orthorhombic Cs₂CoAlO₄ in No. 36 by ML-r2SCAN+U → phonon free energy at 200 K 35.7 meV/atom
monoclinic PbY₂O₄ in No. 14 by ML-r2SCAN meta-GGA → phonon free energy at 200 K 35.2 meV/atom
cubic Ni₃Al₇O₁₃I in No. 219 by ML-r2SCAN+U → phonon free energy at 200 K 74.8 meV/atom
Ti2Se3S in Pmn21 by ML-r2SCAN+rVV10 → phonon free energy at 200 K 12.5 meV/atom
NaLaP2O7 in C2/m by ML-r2SCAN meta-GGA → phonon free energy at 200 K 74.0 meV/atom
cubic CuSn₂S₄ in No. 227 by ML-r2SCAN+rVV10 → phonon free energy at 200 K 9.6 meV/atom
Cu3VSeS3 in R3m by ML-r2SCAN meta-GGA → phonon free energy at 200 K 21.7 meV/atom
monoclinic Ca₂ZnSbP in No. 11 by ML-r2SCAN+rVV10 → phonon free energy at 200 K 3.8 meV/atom
cubic InGaO₃ in No. 216 by ML-r2SCAN meta-GGA → phonon free energy at 200 K 57.0 meV/atom
SmCu3Ta4O12 in Im-3 by ML-r2SCAN+U → phonon free energy at 200 K 45.2 meV/atom
cubic LiY₄AlSe₈ in No. 216 by ML-r2SCAN meta-GGA → phonon free energy at 200 K 2.6 meV/atom
trigonal MgRhTiO₆ in No. 149 by ML-r2SCAN meta-GGA → phonon free energy at 200 K 62.0 meV/atom
Tl2MnSe2 in Ibam by ML-r2SCAN+rVV10 → phonon free energy at 200 K -31.3 meV/atom
SrPa2O6 in P4/mmm by ML-r2SCAN meta-GGA → phonon free energy at 200 K 39.9 meV/atom
orthorhombic Be₄SeS₃ in No. 31 by ML-r2SCAN+rVV10 → phonon free energy at 200 K 63.7 meV/atom
hexagonal LaTi₄Mn₃Nb₂ in No. 194 by ML-r2SCAN meta-GGA → phonon free energy at 200 K 9.0 meV/atom
orthorhombic Ag₃Ca in No. 59 by ML-r2SCAN meta-GGA → phonon free energy at 200 K -17.6 meV/atom
Mg4TiN4 in I4/m by ML-r2SCAN meta-GGA → phonon free energy at 200 K 68.6 meV/atom
monoclinic Ag₂NiIrO₄ in No. 10 by ML-r2SCAN+U → phonon free energy at 200 K 42.0 meV/atom
orthorhombic SmTiAl₂GaCoAu in No. 33 by ML-r2SCAN meta-GGA → phonon free energy at 200 K 13.9 meV/atom
orthorhombic SmBTe₃ in No. 33 by ML-r2SCAN meta-GGA → phonon free energy at 200 K 0.4 meV/atom
SrMn4Cu4Sb8S8 in P6/mmm by ML-r2SCAN+rVV10 → phonon free energy at 200 K 0.4 meV/atom
monoclinic SrAuO₂ in No. 12 by ML-r2SCAN meta-GGA → phonon free energy at 200 K 28.6 meV/atom
AgSnTe3 in C2/m by ML-r2SCAN+rVV10 → phonon free energy at 200 K -27.7 meV/atom